Estimates for ideal, clean interfaces

* Pm-3m Ti3AlC(111) on I-42d MgGeP2(100): estimated r2SCAN+rVV10 (remark: this method failed a lab check: work of separation) W_sep 3 J/m2
* Ta3B2 (111)/AlWO4 (20-1) junction: estimated r2SCAN+rVV10 (remark: this method failed a lab check: work of separation) W_sep 1.9 J/m2
* CoSi (100)/LuMg (110) junction: estimated r2SCAN+rVV10 W_sep 3.3 J/m2
* Pt2Si (112)/CdSiAs2 (110) junction: estimated r2SCAN+rVV10 (remark: this method failed a lab check: work of separation) W_sep 1.9 J/m2
* Be (0001)/CaO (001) (rock salt type): estimated r2SCAN+rVV10 (remark: this method failed a lab check: a work of adhesion's change between two substrates) W_sep 0.7 J/m2
* NbB2 (10-11)/TiH2 (101) junction: estimated r2SCAN+rVV10 W_sep 2.5 J/m2
* Pm-3n Mo3Ge(110) on P63/mmc LiNbO2(0001): estimated r2SCAN+rVV10 (remark: this method failed a lab check: work of separation) W_sep 1.6 J/m2
* P-62m CaAgP(10-10) on R-3m RbSmO2(0001): estimated r2SCAN+rVV10 W_sep 0.4 J/m2
* Pt2Si (100)/BaMoO3 (110) junction: estimated r2SCAN+rVV10 W_sep 1.4 J/m2
* BeS (111)B/PbI2 (0001) junction: estimated r2SCAN+rVV10 W_sep 0.3 J/m2
* InTe (100)/Fe3Al2Si4 (001) junction: estimated r2SCAN+rVV10 W_sep 1.6 J/m2
* Tl(0001) on W2B(101) (CuAl2 structure): estimated r2SCAN+rVV10 (remark: this method has passed no lab check, and failed one on pairs that react) W_sep 2 J/m2